| Formula | Space group | System | Method | Result |
|---|---|---|---|---|
| VMn5 | Cmmm | - | ML-r²SCAN | ε″ (interband, 0.75 eV) 21.7 |
| (015)-oriented orthorhombic BeZnSe2 surface | Pnma | from the bulk band edges | ML-r2SCAN+rVV10 | CBM depth below vacuum 3.12 eV |